Rough figures, taken from calculations and perturbed at random

| Compound | Symmetry | Case | Functional | Result |
|---|---|---|---|---|
| ordered ferroelectric HZO | Pc | diffusion of interstitial Fe, neutral, unpaired electrons: 2 | approximate DFT (r2SCAN) | Em along [1 0 0] 1.81 eV |
| gallium(III) phosphide | - | diffusion of interstitial Ru, neutral, unpaired electrons: 2 | approximate DFT (r2SCAN) | migration barrier for 3D diffusion 0.8 eV |
| In2O3 | Ia-3 | Mn migration by the interstitial mechanism, bixbyite, charge +2, unpaired electrons: 5 | approximate DFT (r2SCAN) | migration barrier for 3D diffusion 0.75 eV |
| HfSiO4 | I41/amd | Pd migration by the interstitial mechanism, zircon-type, charge 0 | approximate DFT (r2SCAN) | Em along [0 0 1] 0.19 eV |
| monoclinic zirconium dioxide | P2_1/c | diffusion of interstitial Ga, +3 charge state | approximate hybrid DFT (HSE06) | ΔEm for migration in the (1 0 0) plane 2.11 eV |
| LaAlO3 | R-3c | Ca migration by the interstitial mechanism, rhombohedral, charge +2 | approximate DFT (r2SCAN) | Em along [1 2 -1] 1.96 eV |
| Al2O3 | C2/m | Cr migration by the interstitial mechanism, θ-phase, charge 0, unpaired electrons: 4 | approximate hybrid DFT (HSE06) | Em along [0 1 0] 0.11 eV |
| BAs | F-43m | Si migration by the interstitial mechanism, zinc-blende, charge 0 | approximate hybrid DFT (HSE06) | migration barrier for 3D diffusion 1.36 eV |